Estimated by a model fitted to DFT

tetragonal HfH2(101)/rhombohedral PdCoO2(01-15)
functional: ML-estimated r2SCAN+rVV10
work of separation: 3.27 J/m^2

orthorhombic BiTi8O7(010)/rhombohedral NaTmS2(10-14)
functional: ML-estimated r2SCAN+rVV10
remark: this method failed a lab check: work of separation
work of separation: 1.11 J/m^2